Machine-learning estimates for real and hypothetical materials (not first-principles results):

[ML-r2SCAN meta-GGA] trigonal As₂NiO₆ (space group P3̄1m): electronic contribution to the dielectric constant from r2SCAN = 4.10
[ML-r2SCAN meta-GGA] triclinic H₁₀C₈O₅ (space group P1̄): ε_∞ = 2.65